tetragonal Co5Mn2Pt5 in P4/mmm, no. 123 by ML-DFT-r2SCAN → absolute DOS spin polarization at EF 45.9 %
orthorhombic Sm4SiGe2O12 in Pnma, no. 62, temperature: 300 K by ML-DFT-r2SCAN → lattice thermal conductivity at a crystallite size of 100 nm 2.54 W/m-K
monoclinic CsHgAmSe3 in P2/m, no. 10 by ML-DFT-r2SCAN → spectral extent of optical hyperbolicity 0.134 eV
triclinic MnP4O12 in P1, no. 1 by ML-r2SCAN+U → magnetization 0.162 T
monoclinic HNpV2O8 in C2, no. 5 by ML-r2SCAN shifted to the HSE06 gap → 589 nm birefringence 0.137
monoclinic Cu2Te2S in C2/m, no. 12 by ML-r2SCAN+rVV10 → ZPVE 25.6 meV atom⁻¹
Y3SiTe2 in C2/c by ML-r2SCAN+rVV10 → interband ε2 averaged over 800–2500 nm 3.4
ZrNiAs2 in Pnma by ML-DFT-r2SCAN → dielectric loss factor ε″ at 633 nm wavelength 19.3
tetragonal HgFe(SCO)4 in I-4, no. 82 by ML-DFT-r2SCAN → elastic stiffness constant C12 8 GPa
Mn7ZnNi2N4 in Cm by ML-DFT-r2SCAN → position of the reflectivity dip 498 nm
orthorhombic Rh2NiAg in Pnma, no. 62 by ML-DFT-r2SCAN → dielectric loss factor ε″ at 633 nm wavelength 25.7
tetragonal NiAuZn2 in P4/mmm, no. 123 by ML-DFT-r2SCAN → bulk-to-shear modulus ratio 5.10
tetragonal Sc4TiGa5 in P4/mmm, no. 123 by ML-DFT-r2SCAN → ρλ product along the least favorable axis 38.2 ×10⁻¹⁶ Ω m²
orthorhombic Sr3Mo2O7 in Fmmm, no. 69 by ML-r2SCAN+U → bandgap pressure coefficient αP -14 meV/GPa
C16H17Bi3O4 in P-1 by ML-DFT-HSE06 → predicted fundamental gap including spin–orbit effects 3.63 eV
monoclinic tetrafluorogermane (GeF4) in P2_1/c, no. 14, (010) surface, from the bulk band edges by ML-DFT-HSE06 → electron affinity (EA) 4.65 eV